Crystal  Symmetry  Functional  Remark  Result
P4/mmm MnIr (110) deposited on P42/mnm MgF2 (110)  -  ML-r2SCAN+rVV10 with HSE06 band edges  this method failed a lab check  n-type Schottky barrier height 3.01 eV
GeS2  No. 164  ML-r2SCAN and r2SCAN+rVV10  -  total (electronic + ionic) dielectric constant 17.2
Ba2RuZnN  No. 123  ML-r2SCAN  -  estimated energy band gap 0.00 eV
F-43m TiCoSb(100) on F-43m CdS(110)  -  ML-r2SCAN+rVV10 with HSE06 band edges  -  valence-band edge of TiCoSb above that of CdS 1.30 eV